# Machine-learning estimates for materials that may not exist (not simulated directly)

According to ML-HSE06, ThTlNiGe4Te3Se4 (No. 2) has a predicted band gap of 1.00 eV.

At the ML-r2SCAN+rVV10 level, amorphous Ta0.17Te0.27Se0.43S0.13 (remark: a learned potential made the glass) shows a density of 5.57 g/cm³.